Rough figures, taken from calculations and perturbed at random

approximate HSE06 predicts that interstitial Zn beside Ag on the Zn site in B4 ZnO has an equilibrium binding energy at the conduction band's bottom of 1.6 eV.
approximate HSE06 gives an extra, interstitial O atom next to an O atom at an interstitial site in 4H-SiC (remark: O_i–O_i(+2) can rearrange into a lower defect) a fixed-charge binding energy (q = +2) of 1.89 eV.
approximate HSE06 gives O on C's site next to Sn on C's site in diamond a binding energy (positive if they attract) (O_C(-1) + Sn_C(0) → O_C–Sn_C(-1)) of 4.24 eV.
approximate HSE06 predicts that a complex of a Zr atom occupying a Si site and a Na atom at an interstitial site in alpha-quartz SiO2 (P3221) (remark: the host may rearrange around Zr_Si–Na_i(-1); the host may rearrange around Na_i(-1)) has a binding energy of the complex formed via Zr_Si(0) + Na_i(-1) → Zr_Si–Na_i(-1) of 0.65 eV.
approximate HSE06 predicts that the Cd_Ga-Fe_Ga complex in wurtzite GaN has a defect-pair binding energy for Cd_Ga(-1) + Fe_Ga(0) → Cd_Ga–Fe_Ga(-1) of 0.06 eV.
approximate HSE06 predicts that aluminum in place of one gallium atom next to lithium at a gallium site in monoclinic Ga2O3 has a binding energy of the -2 complex of 0.26 eV.
approximate HSE06 gives an extra N atom between lattice sites immediately neighbouring a single F atom replacing O in monoclinic HfO2 (remark: F_O–N_i can rearrange into a lower defect; N_i can rearrange into a lower defect) a binding energy (positive if they attract) (between neutral defects) of 4 eV.
approximate HSE06 gives Hf on Si's site next to Si on N's site in β-Si3N4 a defect-pair binding energy for Hf_Si(0) + Si_N(0) → Hf_Si–Si_N(0) of 0.71 eV.